ML-r²SCAN+U shifted to the HSE06 gap predicts that Sr2V(SeO4)F3 (No. 2) has an Abbe coefficient of 42. ML-r²SCAN gives YScZn2Sn2 (No. 194) a longitudinal wave velocity of 4.6 km/s. ML-r²SCAN+rVV10 gives Sr4Bi2ScInO12 (No. 2) an atomization energy per atom with SOC of 5.1 eV per atom. ML-r²SCAN gives Ni2MnS4 (P4/nbm) an imaginary part of the dielectric function at 633 nm of 13.